Surrogate-model predictions

When the Li$_{i}$-N$_{Ge}$ associate in Ge is calculated with ML-HSE, the complex binding energy (positive means attraction) for N$_{Ge}$′ + Li$_{i}^{•}$ ⇌ (N$_{Ge}$–Li$_{i}$)$^{×}$ is 0.98 eV. We ran estimated HSE on Ga on Zn's site next to La on Zn's site in wurtzite ZnO (P63mc) and found that its complex binding energy (positive means attraction) for neutral defects is -0.39 eV. When niobium hopping between interstitial positions in α-quartz GeO$_{2}$ (+5 charge state) is calculated with estimated HSE, the migration barrier is 1.42 eV. When the Sr$_{In}$-Cl$_{O}$ associate in bixbyite In$_{2}$O$_{3}$ (No. 206) is calculated with surrogate HSE, the complex binding energy (positive means attraction) for Fermi level at the host's own trapped hole's level is 0.09 eV. We ran ML-estimated HSE on the W$_{Hf}$-Nb$_{Hf}$ associate in monoclinic HfO$_{2}$ (No. 14) (remark: shallow levels aren't counted) and found that its (1+/0) CTL above the VBM is 3.75 eV. When a vacancy of Si next to interstitial Cr in β-Si3N4 (P63/m) is calculated with ML-HSE (remark: shallow levels aren't counted), the (2+/1+) CTL below the CBM is 5.02 eV. When tellurium hopping between interstitial positions in orthorhombic YF$_{3}$ (neutral) is calculated with ML-predicted r²SCAN, the migration barrier is 0.68 eV. We ran estimated HSE on the H$_{i}$-Se$_{Si}$ associate in zinc-blende SiGe (No. 216) (an ordered alloy) and found that its complex binding energy (positive means attraction) for Se$_{Si}^{••}$ + H$_{i}$′ ⇌ (Se$_{Si}$–H$_{i}$)$^{•}$ is 1.12 eV. When Al migration by the interstitial mechanism in ZnSe (F-43m) (zinc-blende, charge -1) is calculated with ML-predicted r²SCAN, the migration barrier is 0.95 eV. We ran estimated HSE on Co on C's site next to Si on C's site in 4H-SiC (P63mc) and found that its complex binding energy (positive means attraction) for p-type limit, E$_{F}$ = E$_{v}$ is 0.34 eV. When the Li$_{i}$-Si$_{O}$ associate in cubic Sc$_{2}$O$_{3}$ (No. 206) is calculated with estimated HSE (remark: shallow levels aren't counted), the (3+/1+) CTL above the VBM is 2.73 eV. When the K$_{Ga}$-F$_{O}$ associate in beta-Ga$_{2}$O$_{3}$ is calculated with ML-estimated HSE, the complex binding energy (positive means attraction) for neutral defects is 4.18 eV. When the Mn$_{i}$-Ag$_{Si}$ associate in Si is calculated with ML-predicted HSE (remark: shallow levels aren't counted), the donor ionization energy (1+/0) is 0.81 eV. When the N$_{i}$-H$_{i}$ associate in bixbyite Y$_{2}$O$_{3}$ is calculated with ML-predicted HSE (remark: shallow levels aren't counted), the (2+/0) CTL above the VBM is 1.97 eV. We ran ML-predicted HSE on the V$_{S}$-Ti$_{Zn}$ associate in zinc-blende ZnS (No. 216) and found that its complex binding energy (positive means attraction) for Ti$_{Zn}^{••}$ + V$_{S}^{••}$ ⇌ (Ti$_{Zn}$–V$_{S}$)$^{••••}$ is -1.69 eV. We ran ML-HSE on an interstitial vanadium atom paired with carbon at the oxygen position in anatase TiO$_{2}$ (remark: shallow levels aren't counted) and found that its (7+/6+) CTL above the VBM is 2.29 eV.